crystal; symmetry; case; method; remark; result
indium; I4/mmm, no. 139; dilute Mn solute; ML-r2SCAN meta-GGA; -; E_sol relative to the pure solute element 0.41 eV
AlAg(001) slab; P4/nmm, no. 129; -; ML-r2SCAN meta-GGA; -; *NH3 adsorption energy ΔE from r2SCAN -0.52 eV
La2SiIrBr2; P-3m1, no. 164; -; ML-r2SCAN meta-GGA; -; estimated bandgap 0.00 eV
BiGaTe2; R3m; (0001) surface; an ML model of the study of adsorption in HSE06 (starting from r2SCAN+rVV10's structures); -; HSE06 adsorption energy of H 0.98 eV
SrBiO3; P21/c, no. 14; -; ML-r2SCAN meta-GGA; -; electron effective mass m* 0.42 m0
Sr2Ta6O15(TeO3)2(110) slab; C2/m, no. 12; from the bulk band edges; ML-r2SCAN meta-GGA; -; VBM depth below vacuum 7.36 eV
ScOs2BC2; P63/mmc; -; ML-DFT (PBEsol); -; formation energy from the elements -0.26 eV per atom
Sr3TeSe2(010) slab; Cc, no. 9; -; ML-RPBE; -; N adsorption energy (RPBE) 2.04 eV
ZnSi3O8; P-31m, no. 162; -; ML-r2SCAN+U and HSE06; -; static dielectric constant 5.51
FePtTaO6(10-12) slab; P-31c, no. 163; from the bulk band edges; ML-HSE06 hybrid DFT; -; VBM depth below vacuum 7.87 eV
4H-SiC with an a-Nb0.6Y0.4O2.1 overlayer; -; -; ML-r2SCAN with hybrid band edges; "a learned potential made the glass; this method failed a lab check"; CBO (Nb0.6Y0.4O2.1 relative to 4H-SiC) -0.28 eV
ZrNi2Si2/AlGaSb2(001) Schottky junction; -; -; ML-r2SCAN with HSE06 band edges; this method failed a lab check; electron Schottky barrier 0.58 eV